Estimates for ideal, clean interfaces

Compound & Theory & Remark & Work of separation W_sep [J/m2] \\
\hline
C2/c Pd₅B₂(201) on top of I4/mcm BaTe₂(100) & estimated r2SCAN+rVV10 & this method failed a lab check: work of separation & 1.4 \\